Estimated by a model fitted to DFT

At the ML-estimated HSE06 level, Mo at a site normally held by In and the Y_In substitutional defect side by side in bixbyite In2O3 [Ia-3] shows an equilibrium binding energy at the host's own trapped hole's level of 0.11 eV.